These notes report only estimates from a machine-learned model of what the named methods would give, not calculations or measurements. Some random noise has been added.

Evaluating the incremental interstitial binding energy for interstitial Ru trapped by a vacancy whose nearest neighbours include two In in Si (Fd-3m) (remark: all defects neutral) with estimated HSE06 gives about 2.1 eV.
The binding energy of the added interstitial that estimated HSE06 assigns to a single F interstitial added to a cluster of four Ge substituted next to a vacancy in Si (Fd-3m) (remark: all defects neutral) is about 2.0 eV.
The total association energy (energy released when the vacancy and all dopants come together, all species neutral) for a vacancy decorated with one Si and one Al on adjacent substitutional sites in germanium, according to estimated HSE06, is 0.95 eV.
Estimated HSE06 puts the neutral complex binding energy for one Al atom in place of a host Si atom in the first coordination shell of Y substituting for Si in SiGe, ordered as zinc blende (the real alloy is random) at 0.26 eV.
For a single Fe atom replacing Ge in the first coordination shell of an extra Cu atom between lattice sites in SiGe, ordered as zinc blende (the real alloy is random), the association energy (energy released on pairing, with all species neutral) expected from estimated HSE06 is 1.5 eV.
For a system consisting of Si (Fd-3m) containing interstitial Na attached to a complex of one vacancy and four C on adjoining lattice sites (remark: all defects neutral), the estimated HSE06 stepwise interstitial binding energy is 4.72 eV.
For reference, the estimated HSE06 pair binding energy for Re substituting for Ge with the Pd_Si substitutional defect as its nearest neighbour in SiGe (remark: all defects neutral) is 1.0 eV.
For a vacant site bordered by one S and two Se in substitutional positions in Ge (remark: all defects neutral), the estimated HSE06 total cluster binding energy is about 6.36 eV.
For a system consisting of germanium with interstitial Cr sitting right next to one S atom in an interstitial position (remark: all defects neutral), the estimated HSE06 pairwise binding energy is 0.96 eV.
Method: estimated HSE06; property: total cluster binding energy; structure: a vacant site bordered by two Mg and two Ge in substitutional positions in silicon (remark: all defects neutral); value: 5.2 eV.
Next is the 1NN complex of the Hf_i defect with one As atom in place of a host Ge atom in SiGe, ordered as zinc blende (the real alloy is random), where estimated HSE06 puts the association energy (energy released on pairing, with all species neutral) at about 0.5 eV.
Here the defect-pair binding energy for one B atom in an interstitial position in the first coordination shell of substitutional La in Si (remark: all defects neutral) is given by estimated HSE06 as 3.68 eV.
Note on a complex of the Be-on-Ge substitution and the C interstitial at nearest-neighbour separation in SiGe, ordered as zinc blende (the real alloy is random): binding energy (neutral pair relative to its separate neutral parts, positive if bound) with estimated HSE06 is 2.56 eV.
We report the estimated HSE06 complex binding energy (sum of the two neutral formation energies minus that of the neutral pair) for the nearest-neighbour pair of substitutional Sn on the Si site and Ta occupying one Ge site in SiGe (F-43m) as 0.9 eV.
Within estimated HSE06, the pair binding energy (neutral charge states, negative if unbound) for the nearest-neighbour pair of Be occupying one Ge site and a single Ba atom replacing Ge in Ge (Fd-3m) comes to 1.6 eV.
The estimated HSE06 prediction for the binding energy of the 1NN complex of Ni at an interstitial site with a substitutional Ru atom in Si (Fd-3m) (remark: all defects neutral) is 1.3 eV.
In this work, the pairing energy (isolated neutral defects minus neutral pair, positive if bound) for Sn at a site normally held by Ge adjacent to Pd occupying one Ge site in SiGe, ordered as zinc blende (the real alloy is random) at the estimated HSE06 level is about 0.0 eV.
